# Neural-network predictions for possibly hypothetical materials (not simulated directly)

ML-HSE06 with spin–orbit coupling predicts that In₀.₇₅Al₀.₁₈₇₅Ga₀.₀₆₂₅As₀.₇₅Sb₀.₂₅/Al₀.₈₁₂₅Ga₀.₁₈₇₅As₀.₀₆₂₅Sb₀.₉₃₇₅ on a (001) GaSb substrate (remark: this method failed a lab check) has a VBO (In₀.₇₅Al₀.₁₈₇₅Ga₀.₀₆₂₅As₀.₇₅Sb₀.₂₅ − Al₀.₈₁₂₅Ga₀.₁₈₇₅As₀.₀₆₂₅Sb₀.₉₃₇₅) of -0.09 eV.
ML-HSE06 with spin–orbit coupling predicts that gallium phosphide/InAlN (In fraction 0.0625) on a (0001) In₀.₁₂₅Ga₀.₈₇₅N substrate (remark: this method failed a lab check) has a VBO (GaP − In₀.₀₆₂₅Al₀.₉₃₇₅N) of 1.26 eV.
ML-HSE06 with spin–orbit coupling predicts that In₀.₂₅Ga₀.₇₅As₀.₂₅Sb₀.₇₅/InAlAs (In fraction 0.6875) on a (110) InP substrate (remark: this method failed a lab check) has a VBO (In₀.₂₅Ga₀.₇₅As₀.₂₅Sb₀.₇₅ − In₀.₆₈₇₅Al₀.₃₁₂₅As) of 0.87 eV.
ML-HSE06 with spin–orbit coupling predicts that Hg0.125Cd0.875S0.5625Te0.4375/Hg0.5Cd0.5S on InP(110) (remark: this method failed a lab check) has a VBO (Hg₀.₁₂₅Cd₀.₈₇₅S₀.₅₆₂₅Te₀.₄₃₇₅ − Hg₀.₅Cd₀.₅S) of 0.69 eV.